ML-r2SCAN predicts that VCoPdGa (F-43m) has a wavelength of the dip in reflectivity of 553 nm.

ML-r2SCAN gives Pd2RuAl10 (I4/mmm) a wavelength of the dip in reflectivity of 532 nm.

ML-r2SCAN gives AlPrSi (I4_1md, #109) a wavelength of the dip in reflectivity of 451 nm.

ML-r2SCAN predicts that Cu2Mg2In (P4/mbm) has a wavelength of the dip in reflectivity of 549 nm.

ML-r2SCAN predicts that TaFe4CoRh7 (I-4m2) has a wavelength of the dip in reflectivity of 606 nm.

ML-r2SCAN gives Ag2In3Al (Cmcm) a wavelength of the dip in reflectivity of 592 nm.

ML-r2SCAN predicts that Ce12As2Pd4O3 (Fd-3m, #227) has a wavelength of the dip in reflectivity of 468 nm.

ML-r2SCAN gives Al2Sc3Ge4 (C2/m, #12) a wavelength of the dip in reflectivity of 490 nm.

ML-r2SCAN predicts that FePtIn (Cmcm, #63) has a wavelength of the dip in reflectivity of 513 nm.

ML-r2SCAN gives AlMg2Y2 (P2/m, #10) a wavelength of the dip in reflectivity of 524 nm.

ML-r2SCAN gives Ir2Ga6NbZrHoSr (I-4m2, #119) a wavelength of the dip in reflectivity of 482 nm.

ML-r2SCAN+rVV10 gives Cu3YTe4 (P-4m2) a wavelength of the dip in reflectivity of 664 nm.